Crystal, Space group, Method, Result
Ca7Ga3, P63mc, ML-r2SCAN, interband ε2 (2 eV) 14
Sr2CuSi3, Fddd, ML-r2SCAN, volume 23 Å³/atom
RbLiTcI6, P-31c, ML-r²SCAN+rVV10, density 4.4 g/cm³
C4H8Cl3BiO, Cc, ML-r²SCAN+rVV10 shifted to the HSE06 gap, refractive index at long wavelengths 1.8